Crystal	Space group	System	Theory	Result
Mo3Rh2N	P4132	-	ML-r2SCAN+D4	net moment 0.002 μB/atom
triclinic Sc7Sb9O24	P1, no. 1	-	ML-r2SCAN+U	elastic constant (C13) 42 GPa
monoclinic yttrium metaphosphate (YP3O9)	Cc, no. 9	-	ML-DFT (r2SCAN)	mean phonon frequency 524 cm-1
tetragonal Ca2TiO4	I4/mmm, no. 139	neutral Ti vacancy (V_Ti), under titanium-rich conditions	ML-DFT (r2SCAN)	change of net moment 1.49 μB